Predictions of a model fitted to DFT for possibly hypothetical materials (not calculations)

We ran ML-r2SCAN+U on NaFe(HVO3)2 in P63mc, no. 186 and found that its bulk over shear modulus is 2.2.

When Ca2CuNi3 in P1, no. 1 is calculated with ML-r2SCAN meta-GGA, the bulk over shear modulus is 2.3.

We ran ML-r2SCAN meta-GGA on Y5Al2Sb in I4/mcm, no. 140 and found that its bulk over shear modulus is 1.9.

We ran ML-r2SCAN meta-GGA on Mn5Co6Ni in Cmmm, no. 65 and found that its bulk over shear modulus is 1.7.

When NaGaHfCl6 in P21/m, no. 11 is calculated with ML-r2SCAN+rVV10, the bulk over shear modulus is 2.0.

When BiRuGeO5 in P-1 is calculated with ML-r2SCAN+U, the bulk over shear modulus is 1.9.

We ran ML-r2SCAN meta-GGA on La3YAl8In4S24 in F-43m, no. 216 and found that its bulk over shear modulus is 2.6.

We ran ML-r2SCAN meta-GGA on Ho5Pt4 in Pnma, no. 62 and found that its bulk over shear modulus is 4.2.

When Sr2FeAu3Ga4 in P-43m, no. 215 is calculated with ML-r2SCAN meta-GGA, the bulk over shear modulus is 3.2.

We ran ML-r2SCAN meta-GGA on BaTi3SbCN4 in P4/mmm and found that its bulk over shear modulus is 1.8.

We ran ML-r2SCAN+rVV10 on AgAlSiSe4 in I-4, no. 82 and found that its bulk over shear modulus is 2.2.

We ran ML-r2SCAN meta-GGA on Zr9Sc3AlV2 in P3m1, no. 156 and found that its bulk over shear modulus is 2.5.

When SrCaZnGe2 in I-4m2, no. 119 is calculated with ML-r2SCAN meta-GGA, the bulk over shear modulus is 1.4.

When Mg4Ir2InGe in P-6m2, no. 187 is calculated with ML-r2SCAN meta-GGA, the bulk over shear modulus is 2.5.

When CrPS3 in Pnma, no. 62 is calculated with ML-r2SCAN+rVV10, the bulk over shear modulus is 1.5.

When BaAg2GeSe4 in I222 is calculated with ML-r2SCAN+rVV10, the bulk over shear modulus is 2.5.